- KYCd2S4 [P-3m1]: ML-G0W0 with spin-orbit coupling predicted band gap 3.48 eV
- Sm4Co3In16 [P4/mmm]: ML-r²SCAN bare plasma frequency ωpl 2.66 eV
- Ac9La9Si4Sn8(01-18) [R-3m]: ML-r²SCAN γ_surf 0.85 J/m^2
- SrNi2Si [R-3m], one nickel and one silicon atom with their lattice sites swapped, charge: 0: ML-r²SCAN total energy change on exchanging the positions of two nearby atoms 1.66 eV
- CuBiO [P2/c]: ML-r²SCAN predicted band gap 0.00 eV
- Al8Ga3SbP10 [R3m]: ML-HSE06+D3 predicted band gap 1.55 eV
- Sn9Bi3Te4Se6S2(0001) [P-3m1]: ML-r²SCAN+rVV10 γ_surf 0.14 J/m^2
- largely disordered LuTl on amorphous Al2O3 with 4.5 O/nm² between them: ML-r²SCAN (remark: a learned potential made the glass; this method failed a lab check) eWF 3.52 eV